Task: estimate the ML-r2SCAN+U result for Mo2B2O9 (space group C2).
Answer: hole effective mass mp* 4.5 m₀

Task: estimate the ML-DFT-HSE06 result for the (01-1) surface of Mg2SiO4 (space group P-1) (from the bulk band edges).
Answer: E_vac − E_VBM 7.62 eV

Task: estimate the ML-r2SCAN+rVV10 result for Sb and Ge on each other's sites in Sb4GeSe7 (space group P-3m1) (charge: 0).
Answer: close anti-site pair energy 0.04 eV

Task: estimate the ML-r2SCAN and r2SCAN+rVV10 result for ordered Mg₀.₅Hg₀.₅Te (space group P4̄m2, tetragonal).
Answer: static dielectric constant κ 13.3

Task: estimate the ML-DFT-r2SCAN result for NiWIr metallic glass (atomic ratio Ni:W:Ir = 50:42:8) (remark: a learned potential made the glass).
Answer: formation energy 0.17 eV/atom

Q: What does ML-DFT-r2SCAN give for Zr3Cr3Hg2Bi3O20 (space group P-1)?
A: The static dielectric constant κ is 27.3.

Task: estimate the ML-r2SCAN+rVV10 result for amorphous Sn57Se35Zn8 oxide (remark: a learned potential made the glass).
Answer: E-modulus 79 GPa

Q: What does ML-r2SCAN+rVV10 give for NaCu2RuCl8 (space group P-1)?
A: The modulus of rigidity is 10.0 GPa.

Q: What does ML-r2SCAN+rVV10 give for Hg₂Ta₂O₇·2H₂O (space group P1̄, triclinic)?
A: The predicted E_gap is 2.65 eV.

Q: What does ML-r2SCAN+rVV10 give for SrLiPmBr₆ (space group P321, trigonal)?
A: The modulus of rigidity is 9.0 GPa.

Task: estimate the ML-r2SCAN+rVV10 result for a-Ge₁₄.₉Hf₁₀Sn₅.₉Zn₃.₈O₆₅.₄ (remark: a learned potential made the glass).
Answer: E-modulus 99 GPa

Q: What does ML-HSE06 with spin–orbit coupling give for GaSb/Hg0.6875Zn0.3125S0.0625Se0.5625Te0.375 on GaSb(001) (remark: this method failed a lab check)?
A: The ΔEv (first layer relative to the second layer) is 0.53 eV.

Task: estimate the ML-r2SCAN+rVV10 with HSE06 band edges result for interstitial K in KLaS2 (space group R-3m) (in the growth that favours it most) (remark: further charges may be stable).
Answer: formation energy with the Fermi level at midgap 0.27 eV

Task: estimate the ML-r2SCAN+rVV10 result for Sn₄As₃S₄ (space group P312, trigonal).
Answer: enthalpy of formation -0.23 eV/atom

Task: estimate the ML-DFT-r2SCAN result for Pd₄Be₃As (space group Fd3̄m, cubic).
Answer: enthalpy of formation -0.38 eV/atom

Q: What does ML-DFT-r2SCAN give for Ca4Ir (space group I41/amd)?
A: The bulk modulus B0 is 29.0 GPa.

Q: What does ML-r2SCAN+rVV10 with HSE06 band edges give for P42/mnm MnF2(110) on I-42d CuGaSe2(101)?
A: The ΔEv (film relative to the substrate) is -1.94 eV.

Task: estimate the ML-DFT-r2SCAN result for amorphous Si76Ta24 oxynitride with 14% N (remark: a learned potential made the glass).
Answer: formation energy -2.59 eV/atom

Q: What does ML-HSE06 with spin–orbit coupling give for the Si–Sn₀.₉₃₇₅Ge₀.₀₆₂₅ heterointerface, (001) orientation, at the in-plane lattice constant of Si₀.₅Ge₀.₅ (remark: this method failed a lab check)?
A: The ΔEv (first layer relative to the second layer) is -1.22 eV.

Task: estimate the ML-r2SCAN with HSE06 band edges result for As on P's site in Be2GeSiP4 (space group I-4) (remark: further charges may be stable).
Answer: (+/0) defect level above the top of the valence band 0.01 eV

Task: estimate the ML-r2SCAN+rVV10 result for Sr2TiCoRuO8 (space group P4/mmm).
Answer: enthalpy of formation -2.42 eV/atom

Task: estimate the ML-HSE06 with spin–orbit coupling result for the InAs₀.₈₁₂₅Sb₀.₁₈₇₅–In₀.₃₁₂₅Ga₀.₆₈₇₅As₀.₈₁₂₅P₀.₁₈₇₅ heterointerface, (001) orientation, at the in-plane lattice constant of GaAs (remark: this method failed a lab check).
Answer: ΔEc (second layer relative to the first layer) 0.38 eV

Task: estimate the ML-DFT-r2SCAN result for a-Si₂₈.₈Al₈.₁O₄₉.₉N₁₃.₃ (remark: a learned potential made the glass).
Answer: formation energy -2.48 eV/atom

Task: estimate the ML-r2SCAN with HSE06's shift result for amorphous Si50B32Ir18 oxide (remark: a learned potential made the glass; this method failed a lab check).
Answer: predicted E_Tauc 4.96 eV

Task: estimate the ML-DFT-PBEsol result for the (100) surface of ScTa6Fe16Si8 (space group Imm2).
Answer: specific surface energy 2.83 J/m^2

Task: estimate the ML-r2SCAN with HSE06 band edges result for interstitial O in BaZnTeO5 (space group C2/c) (in the growth that favours it most) (remark: further charges may be stable).
Answer: formation energy with the Fermi level at midgap 2.65 eV

Task: estimate the ML-DFT-HSE06 result for Cr on Cd's site in HgCd2Te2Se (space group Cmc21) (remark: further charges may be stable).
Answer: (+/0) defect level above the top of the valence band 0.15 eV

Task: estimate the ML-DFT-HSE06 result for CoF₃ (space group Fd3̄m, cubic).
Answer: high-frequency dielectric constant 2.59

Task: estimate the ML-DFT-HSE06 result for the (0 0 1) face of YbYCl₆ (space group C2, monoclinic) (from the bulk band edges).
Answer: E_vac − E_VBM 9.15 eV

Task: estimate the ML-DFT-r2SCAN result for Sc₂NiCr (space group Fm3̄m, cubic).
Answer: predicted E_gap 0.00 eV

Q: What does ML-DFT-r2SCAN give for ScW₈O₆ (space group P2/c, monoclinic)?
A: The enthalpy of formation is -1.48 eV/atom.

Task: estimate the ML-r2SCAN+rVV10 result for the interface between Co(0001) and polar orthorhombic hafnia-type HfO₂(110) (remark: this method failed a lab check).
Answer: W_sep 1.76 J/m^2